# Values estimated by a neural network for real and hypothetical materials (not simulated directly)

Pd4La in Imma, No. 74 was studied in ML-DFT-r2SCAN, where its shear modulus G equals 37 GPa.

Ni4Tl in P4/m was studied in ML-DFT-PBEsol, where its shear modulus G equals 54 GPa.

Within ML-r²SCAN+rVV10, SiAs2Se7 in P2/c is found to have a shear modulus G of 7 GPa.

Ca2MnNbO6 in P21/c was studied in ML-r²SCAN+U, where its shear modulus G equals 83 GPa.

Gd2FCl5 in Pm, No. 6 was studied in ML-DFT-r2SCAN, where its shear modulus G equals 16 GPa.

Within ML-r²SCAN+rVV10, C14H14MnN10 in P-1 is found to have a shear modulus G of 6 GPa.

Within ML-DFT-r2SCAN, V3La10As3 in P-62m, No. 189 is found to have a shear modulus G of 22 GPa.

Within ML-DFT-r2SCAN, Tm2Cs3Fr3F12 in P-42m, No. 111 is found to have a shear modulus G of 11 GPa.

Within ML-DFT-PBEsol, ZnMgLiF6 in P42nm, No. 102 is found to have a shear modulus G of 28 GPa.

Within ML-DFT-r2SCAN, AgY4 in I4/mmm, No. 139 is found to have a shear modulus G of 27 GPa.

Within ML-DFT-r2SCAN, Ti2Al2BaO8 in R-3c, No. 167 is found to have a shear modulus G of 29 GPa.

MgWO4·H2O in P21/c, No. 14 was studied in ML-DFT-r2SCAN, where its shear modulus G equals 27 GPa.

Within ML-DFT-r2SCAN, Eu4Ge2Bi in I-42d, No. 122 is found to have a shear modulus G of 23 GPa.

Within ML-DFT-r2SCAN, Pb(N3)Br in Pnma is found to have a shear modulus G of 14 GPa.

Within ML-r²SCAN+rVV10, RbAlI3 in P21/c is found to have a shear modulus G of 4.8 GPa.

Zr4MnN2 in Cmcm was studied in ML-DFT-r2SCAN, where its shear modulus G equals 101 GPa.